Within ML-r2SCAN+rVV10, a CdCN2(01-12) [R-3m]/BaTiF6(10-10) [R-3m] junction (remark: this method failed a lab check) is found to have a work of separation per unit area of 0.4 J m⁻².

Ca2Mg2HgTe5 (I-42m) (for T = 300 K) was studied in ML-r2SCAN+rVV10, where its lattice thermal conductivity κl in the absence of isotopic disorder equals 0.7 W m⁻¹ K⁻¹.

Within ML-r2SCAN+rVV10 with HSE06 band edges, F on Te's site in MgTe (P63/mmc) (remark: further charges may be stable) is found to have a (+1/0) donor level above the valence band of 1.5 eV.

Within ML-r2SCAN and HSE06, Pt3Hf4SnS16 (Cm) is found to have a static dielectric constant κ of 14.

skutterudite rhodium triantimonide was studied in ML-r2SCAN, where its rigidity modulus equals 59 GPa.

Within ML-r2SCAN+rVV10, the (11-20) face of Ba2RhAuAs2 (P-6m2) is found to have a surface energy σ of 0.9 J m⁻².

Within ML-r2SCAN, amorphous W38Zr47Al15 (remark: a learned potential made the glass; the modulus is about 15% above a fully relaxed glass's) is found to have a Young's modulus of 112 GPa.

Within ML-r2SCAN with HSE06 band edges, Ni_{Ge} in orthorhombic barium digermanide (Δμ at the growth limit of lowest defect ΔHf) (remark: further charges may be stable) is found to have a midgap formation energy of 1.4 eV.